Surrogate-model predictions

| formula | theory | remark | work of separation [J/m^2] |
|---|---|---|---|
| film of Zn(0001) on Na2O(111) | ML-r²SCAN+rVV10 | this method failed a lab check: a work of adhesion's change between two substrates | 0.64 |
| Ti(0001) on HfO2(001) (tetragonal zirconia structure) | ML-r²SCAN+rVV10 | this method failed a lab check: a work of adhesion's change between two substrates | 3.07 |
| Cu(111) on a SrSn(010) substrate | ML-r²SCAN+rVV10 | - | 1.46 |
| P42/mnm RuO2(110) on Fm-3m ZrN(100) | ML-r²SCAN+rVV10 | - | 3.65 |